Estimated by a model fitted to DFT

Calculations on a nearest-neighbor pair of a Mn_i interstitial and an extra, interstitial Cu atom in ferroelectric orthorhombic HfO2 with surrogate HSE06 yield a binding energy (positive if they attract) (Cu_i(+1) + Mn_i(-1) → Cu_i–Mn_i(0)) of 0.84 eV.

Calculations on substitutional S on the N sublattice beside substitutional Mn on the Al sublattice in wurtzite AlN with surrogate HSE06 yield a binding energy (positive if they attract) (Fermi level at mid-gap) of 1.03 eV.

Calculations on Nb on Al's site next to Zn on Al's site in θ-Al2O3 with ML-estimated HSE06 yield a binding energy (attraction positive) for Nb_Al(+2) + Zn_Al(0) → Nb_Al–Zn_Al(+2) of 0.22 eV.

With ML-predicted HSE06, we obtain for the Ge-on-Ga substitution in the first coordination shell of an extra K atom between lattice sites in β-Ga2O3 a binding energy (positive if they attract) (Fermi level at mid-gap) of -0.36 eV.

Calculations on a complex of substitutional Ga on the C sublattice and a Si vacancy in 3C-SiC (F-43m) with surrogate HSE06 yield a pair binding energy at total charge -1 of 3.25 eV.

With surrogate HSE06, we obtain for one Li atom in place of a host Ga atom adjacent to Na at a site normally held by Ga in α-GaN a binding energy with the Fermi level at the valence band's top of 1.65 eV.

With ML-estimated HSE06, we obtain for Ge in place of one Ga atom beside C substituting for Ga in ZB GaAs a binding energy (positive if they attract) (C_Ga(+1) + Ge_Ga(+1) → C_Ga–Ge_Ga(+2)) of -0.21 eV.

With ML-estimated HSE06, we obtain for As on Si's site next to interstitial K in α-quartz SiO2 a binding energy (positive if they attract) (As_Si(+1) + K_i(+1) → As_Si–K_i(+2)) of -1.13 eV.

With ML-estimated HSE06, we obtain for Nb substituting for Si adjacent to one P atom in place of a host Si atom in diamond cubic Si (Fd-3m) a binding energy of the +2 complex of -0.26 eV.